Machine-learning estimates for materials that may not exist.

We ran ML-DFT (r2SCAN) on TlPbZrNbO₆ [#160] and found that its formation energy is -2.49 eV per atom. We ran ML-DFT (r2SCAN) on MgSi₃ [#61] and found that its formation energy is 0.06 eV per atom. We ran ML-DFT (r2SCAN) on CaNiRhP2 [I-4m2] and found that its formation energy is -0.96 eV per atom. When LaSc26Bi13 [P4mm] is calculated with ML-r2SCAN+rVV10, the formation energy is -0.63 eV per atom.